Rough figures, taken from calculations and perturbed at random

## diamond-cubic silicon, Ga hopping between interstitial positions, charge state +1
approximate HSE06 hybrid DFT results
migration energy (E_m) for three-dimensional transport: 1.09 eV

## 4H-silicon carbide [P63mc], P-N pair (P(C)–N(C))
approximate HSE06 hybrid DFT results
pair binding energy (neutral defects, positive means attraction): 0.12 eV

## hafnium silicate (HfSiO4) [I41/amd], Si-P pair (Si(Hf)–P(Si))
approximate HSE06 hybrid DFT results
pair binding energy (P(Si)[+1] + Si(Hf)[-1] → (P(Si)-Si(Hf))[0], positive means attraction): 0.73 eV

## monoclinic hafnium oxide [P21/c], La-F pair (La(Hf)–F(O))
approximate HSE06 hybrid DFT results
pair binding energy (F(O)[+1] + La(Hf)[-1] → (F(O)-La(Hf))[0], positive means attraction): 0.81 eV